# A fitted model's guesses for possibly hypothetical materials (not calculations)

[ML-r²SCAN+rVV10] Ge–As–Se glass (25 at.% Ge, 20 at.% As and 55 at.% Se) (remark: a learned potential made the glass): ΔE_form = -0.1 eV per atom
[ML-r²SCAN+rVV10] CoN glass (atomic ratio Co:N = 80:20, ρ = 2.911 g/cm³) (remark: a learned potential made the glass): ΔE_form = 0.4 eV per atom
[ML-r²SCAN+rVV10] amorphous Ca34Y31Si27B8 oxide (remark: a learned potential made the glass): ΔE_form = -3.4 eV per atom
[ML-r²SCAN+rVV10] amorphous W39Te31Hf30 oxide (remark: a learned potential made the glass): ΔE_form = -2.3 eV per atom
[ML-r²SCAN+rVV10] TaLaAlOx glass (Ta:La:Al = 64:23:13) (remark: a learned potential made the glass): ΔE_form = -3.2 eV per atom
[ML-r²SCAN+rVV10] tin silicon oxide glass (Si/(Sn+Si) = 0.37) (remark: a learned potential made the glass): ΔE_form = -2.1 eV per atom
[ML-r²SCAN] amorphous Fe60Co31Zr9 (remark: a learned potential made the glass): ΔE_form = 0.0 eV per atom
[ML-r²SCAN+rVV10] amorphous Ge17Se49Te34 (remark: a learned potential made the glass): ΔE_form = 0.0 eV per atom
[ML-r²SCAN+rVV10] Nb–C–N–H glass (81 at.% Nb, 7 at.% C, 3 at.% N and 9 at.% H, ρ = 2.205 g/cm³) (remark: a learned potential made the glass): ΔE_form = 0.0 eV per atom
[ML-r²SCAN+rVV10] SiBKOx glass (Si:B:K = 55:23:22) (remark: a learned potential made the glass): ΔE_form = -2.8 eV per atom
[ML-r²SCAN+rVV10] HfLaAlOx glass (Hf:La:Al = 67:22:11) (remark: a learned potential made the glass): ΔE_form = -3.7 eV per atom
[ML-r²SCAN+rVV10] SiLaGeOx glass (Si:La:Ge = 71:26:3) (remark: a learned potential made the glass): ΔE_form = -3.2 eV per atom